ML estimates (not first-principles results).

We ran ML-r2SCAN+U on MnP2O8 (C2/c) and found that its CBM effective mass is 7.3 m_0. We ran ML-DFT-r2SCAN on Nd10Sb3Te3 (P-62m) and found that its electrical resistivity at 300 K is 57 μΩ cm. We ran ML-DFT-r2SCAN on InAsF6 (R-3, #148) and found that its hole mass is 3.24 m_0. When PtPd9Sb2 (P4/mmm, #123) is calculated with ML-DFT-r2SCAN, the estimated bandgap energy is 0.00 eV. When CsNdSe2 (P63/mmc, #194) is calculated with ML-r2SCAN+rVV10, the CBM effective mass is 0.51 m_0. We ran ML-r2SCAN+rVV10 on RbAs2 (C2/m, #12) and found that its ΔEf is -0.46 eV per atom. When the (10-10) surface of Zr2CdC (P63/mmc) is calculated with ML-DFT-r2SCAN, the electron work function is 3.47 eV. We ran ML-DFT-r2SCAN on the (111) surface of Sr3Sn2O7 (Cmcm, #63) and found that its surface energy is 1.18 J m-2. When Ta-site Co in AlTaO4 (aluminum tantalate) (C2/m, #12) is calculated with ML-r2SCAN with HSE06 band edges (remark: further charges may be stable), the charge-state transition level (0/+) referenced to the VBM is 1.11 eV. We ran ML-DFT-PBEsol on Cu3Ta (P63/mmc) and found that its K0 is 192 GPa. We ran ML-r2SCAN+rVV10 on monolayer InSe on Zn(10-10) and found that its Wad (unrelaxed) is 0.33 J m-2. We ran ML-DFT-r2SCAN on GdCo6Ni6B3Sb3 (P4/mmm) and found that its electrical resistivity at 300 K is 35.9 μΩ cm. When monolayer BiOI on Ni(111) is calculated with ML-r2SCAN+rVV10 with HSE06 band edges (remark: this method failed a lab check), the n-SBH is -0.56 eV. When GaSbO4 (gallium antimonate) (Pbca, #61) is calculated with ML-r2SCAN+rVV10, the estimated bandgap energy is 2.12 eV. When Ge(110) covered by TiAl is calculated with ML-DFT-r2SCAN, the interfacial energy per unit area (γ_int) is 0.36 J m-2. We ran ML-DFT-r2SCAN on amorphous titanium zirconium niobium oxynitride (Zr/(Ti+Zr+Nb) = 0.42, Nb/(Ti+Zr+Nb) = 0.14, N/(N+O) = 0.44) (remark: a learned potential made the glass) and found that its static relative permittivity εr is 32.3.